| Compound | Symmetry | System | Functional | Remark | (0/-1) defect level above the top of the valence band [eV] |
|---|---|---|---|---|---|
| K2Tl2Te2Se | C2/m | Cr_Te center | ML-r2SCAN+rVV10 with HSE06 band edges | further charges may be stable | 0.55 |
| lutetium hafnate | Fd-3m | Hf_O center | ML-DFT-HSE06 | further charges may be stable | 4.15 |
| Cu2Be5SiO8 | P2/m | O_i center | ML-r2SCAN with HSE06 band edges | further charges may be stable | 1.81 |
| ZnIn2Se2S2 | P1 | Li_Zn center | ML-r2SCAN+rVV10 with HSE06 band edges | further charges may be stable | 0.35 |
| monoclinic ordered ZnZrSb0.5P1.5 | #5 | boron at the zinc position | ML-DFT-HSE06 | further charges may be stable | 0.73 |
| Cs2HfCu3F12 | P-31m | K_Cs center | ML-DFT-HSE06 | further charges may be stable | 4.30 |
| Tb3CuSiSe7 | P63 | N_Se center | ML-r2SCAN with HSE06 band edges | further charges may be stable; 4f levels left out | 0.31 |
| Cu3TaTe4 | P-43m | Zn on Cu's site | ML-DFT-HSE06 | further charges may be stable | 1.44 |
| AgAsSe | Pna21 | Pb on Ag's site | ML-r2SCAN+rVV10 with HSE06 band edges | further charges may be stable | 0.70 |
| SrSn3Nb8O24 | P1 | Mo_Sr center | ML-r2SCAN with HSE06 band edges | further charges may be stable | 2.40 |
| Zn3BeSe4 | I-42m | As_Se center | ML-DD-RSH-CAM | further charges may be stable | 1.13 |
| quicklime | P63/mmc | V_O center | ML-r2SCAN with HSE06 band edges | further charges may be stable | 5.08 |
| Al2TeS4 | I4/m | V_S center | ML-DFT-HSE06 | further charges may be stable | 1.45 |
| ZnInAsSe | R3m | As vacancy | ML-DD-RSH-CAM | further charges may be stable | 1.05 |
| Mg2SbN3 | Cmc21 | N on Sb's site | ML-DFT-HSE06 | further charges may be stable | 2.39 |
| SnHPO4 | P21/c | C on O's site | ML-DFT-HSE06 | further charges may be stable | 1.41 |